Pd3In (space group Fm-3m, cubic), In/Pd site exchange, charge: 0 by ML-DFT-r2SCAN → energy to exchange two nearby atoms 1.12 eV
Ba6TeSe2S3 (space group C2/m, monoclinic) by ML-DFT-HSE06 → estimated band gap 2.54 eV
crystalline Hf3RhN4 on amorphous HfSiO4 by ML-DFT-r2SCAN (remark: a learned potential made the glass) → unrelaxed work of separation 1.20 J/m²
Cs4Re2O9 (space group P1, triclinic) by ML-r²SCAN0 → electronic permittivity 2.53
Sc2Ga2Si7Ge7 (space group P-3m1, trigonal) by ML-DFT-r2SCAN → bulk modulus 83 GPa
KInSe2 (space group I4/mcm, tetragonal), temperature: 300 K by ML-r²SCAN+rVV10 → isotopically pure lattice thermal conductivity 2.21 W/(m K)
monolayer ZrNCl on NbC(100) by ML-r²SCAN+rVV10 → unrelaxed work of separation 0.64 J/m²
La12Tb12SiSnO40 (010) surface (space group P-1, triclinic), from the bulk band edges by ML-DFT-r2SCAN (remark: 4f levels left out) → ionization energy 5.16 eV
Ge–Ga0.25Al0.75As heterointerface, coherently strained to (001)-oriented Si by ML-HSE06 + SOC (remark: this method failed a lab check) → hole barrier from the first layer into the second 1.08 eV
YGa2 contact to GaP (001) by ML-DFT-r2SCAN → interface energy 0.32 J/m²
monoclinic SrGa4O7 (100)/tetragonal Ba2SnO4 (001) interface, lattice match 2 by ML-r²SCAN+rVV10 with HSE06 band edges → valence offset (film less substrate) -0.29 eV
a-SiO2/a-HfO2 interface with Pb–Zr oxide interlayer (cation ratio 50:50) by ML-DFT-r2SCAN (remark: a learned potential made the glass; this method failed a lab check; the HfO2 is largely crystalline) → threshold shift -0.528 V
ScNiGa2 contact to In2AsP (110) by ML-r²SCAN with HSE06 band edges (remark: this method failed a lab check) → electron barrier -0.22 eV
crystalline Hf3MoN4–HfO2 interface by ML-DFT-r2SCAN (remark: a learned potential made the glass) → unrelaxed work of separation 2.45 J/m²
La5InTe4 (310) surface (space group I4/m, tetragonal) by ML-r²SCAN+rVV10 → surface energy 0.65 J/m2
Sr2HgSn (space group Fm-3m) by ML-r²SCAN+rVV10 → shear modulus 25.7 GPa
SnSi3Te4 (space group R3m, rhombohedral), Si/Sn site exchange, charge: 0 by ML-r²SCAN+rVV10 → energy to exchange two nearby atoms -0.06 eV
cementite-type Cr3C (011) deposited on sulvanite-type Cu3VSe4 (110) by ML-r²SCAN+rVV10 with HSE06 band edges (remark: this method failed a lab check) → electron barrier 0.62 eV
bilayer of YPbTe by ML-r²SCAN+rVV10 (remark: this method failed a lab check) → work of separation 0.364 J/m²
Ce4UO10 (110) surface (space group I4/m, tetragonal) by ML-DFT-r2SCAN → surface energy 1.06 J/m2
bcc barium, Cu at infinite dilution by ML-DFT-r2SCAN → heat of solution from its element 0.79 eV
amorphous Co78W13Hf9 by ML-DFT-r2SCAN (remark: a learned potential made the glass) → density 11.57 g/cm³
LaSc3Mn6Ge8 (space group Immm), (001) surface by ML-DFT-PBEsol → work function 3.25 eV
Al0.625In0.375P–In0.1875Al0.4375Ga0.375As0.8125P0.1875 heterointerface, coherently strained to (001)-oriented GaAs by ML-HSE06 + SOC (remark: this method failed a lab check) → hole barrier from the first layer into the second -0.54 eV